# Properties predicted by machine learning for real and hypothetical materials (not simulated directly)

ML-HSE06 run on monoclinic Cu2B2SeS3 (space group C2), fluorine replacing selenium (remark: further charges may be stable) finished: transition level below conduction band (0/-1) = 0.67 eV
ML-r2SCAN+rVV10 with HSE06 band edges run on hexagonal lanthanum fluoride (space group P63/m), oxygen replacing fluorine (remark: further charges may be stable) finished: transition level below conduction band (0/-1) = 5.70 eV
ML-HSE06 run on wurtzite-stannite HgCu2SiS4, zinc replacing mercury (remark: further charges may be stable) finished: transition level below conduction band (0/-1) = 0.01 eV
ML-HSE06 run on Na2(OH)I (space group Pnma), H vacancy (remark: further charges may be stable) finished: transition level below conduction band (0/-1) = 2.75 eV